Machine-learning estimates, not calculations

Formula, Functional, Remark, Ideal work of separation (W_sep) [J m⁻²]
LaZn5(11-21) (P6/mmm) on top of BaS3(100) (P-421m), estimated r2SCAN+rVV10, this method failed a lab check: work of separation, 2.02
HfIr3(100) (Pm-3m) on top of Ti2GaN(10-11) (P63/mmc), estimated r2SCAN+rVV10, -, 4.63
LaH2(111) (Fm-3m) on top of Cu3Sn(001) (Pmmn), estimated r2SCAN+rVV10, -, 1.62
Im-3m Mo(110) on Pmmn TaNi3(010), estimated r2SCAN+rVV10, -, 5.08
MgAl2O4(110) (Fd-3m) on top of RbDyO2(10-11) (R-3m), estimated r2SCAN+rVV10, -, 1.41
P4/mmm FePt(001) on R-3c PrAlO3(01-12), estimated r2SCAN+rVV10, this method failed a lab check: work of separation, 2.11
P63/mcm Sc5Si3(10-10) on Pm-3m BaMoO3(100), estimated r2SCAN+rVV10, -, 3.26
Cmcm LaRh(010) on I4/mmm Sr3Ti2O7(001), estimated r2SCAN+rVV10, this method failed a lab check: work of separation, 1.72